# Properties predicted by machine learning for known or invented materials (not simulated directly)

According to ML-r²SCAN, orthorhombic La5Sn4 (Pnma) has a C33 of 78 GPa.